Learned estimates of DFT results for real and hypothetical materials (not calculations).

When an isolated Al solute atom in platinum (Pt) is calculated with ML-r2SCAN, the heat of solution from its element is -2.96 eV.
We ran ML-r2SCAN on Ga2SeS (space group P3m1, No. 156) and found that its mean electron mass is 0.47 m_e.
We ran ML-r2SCAN+rVV10 on the (310) surface of La5TlS4 (space group I4/m) and found that its surface energy is 0.77 J/m2.
We ran ML-r2SCAN on CuAlW2N4 (space group Pnnm, No. 58) and found that its mean electron mass is 0.55 m_e.
We ran an ML model of a dielectric-dependent hybrid + SOC on the LaAlxSc1−xO3 (x = 0.25)/BaSnO3 interface on Ba0.5Pb0.5ZrO3(001) (remark: this method failed a lab check) and found that its hole barrier from the first layer into the second is 0.49 eV.
When Rh(001)/scheelite-structured HfGeO4(112) is calculated with ML-r2SCAN+rVV10 with HSE06 band edges, the electron barrier is 3.02 eV.
When the AlxGa1−xSb (x = 0.125)/HgxCd1−xSe (x = 0.375) interface on GaAs(001) is calculated with ML-HSE06 + SOC (remark: this method failed a lab check), the hole barrier from the first layer into the second is 1.25 eV.
We ran ML-r2SCAN+rVV10 with HSE06 band edges on P63/mmc Hf(0001) on F-43m GaSb(110) (remark: this method failed a lab check) and found that its electron barrier is 0.34 eV.
We ran an ML model of a dielectric-dependent hybrid + SOC on the β-AlInxGa1−xO3 (x = 0.25)/β-AlYO3 interface on β-Ga2O3(−201) (remark: this method failed a lab check) and found that its electron barrier from the first layer into the second is 1.35 eV.
We ran ML-r2SCAN+rVV10 on K3Na2In4Br9 (space group Immm, No. 71) and found that its predicted band gap is 2.16 eV.
When carbon incorporated on the selenium sublattice (C_Se) in Ag2Ga2TeSe3 (space group C2, No. 5) is calculated with ML-HSE06 (remark: further charges may be stable), the transition level above valence band (0/-1) is 0.28 eV.
We ran ML-r2SCAN on Co5FeIn6 (space group Cmmm) and found that its plasma frequency is 2.63 eV.